Zn₃SbTe₂ in No. 51 was studied in ML-r²SCAN+rVV10, where its estimated VBM–CBM gap equals 0.00 eV.

Within ML-r2SCAN, the amorphous SiO₂/HfO₂ interface modified by an oxide layer of 75 at.% Tb and 25 at.% Nb on a cation basis (remark: a learned potential made the glass; this method failed a lab check; the HfO2 is largely crystalline) is found to have a Vt shift of -0.285 V.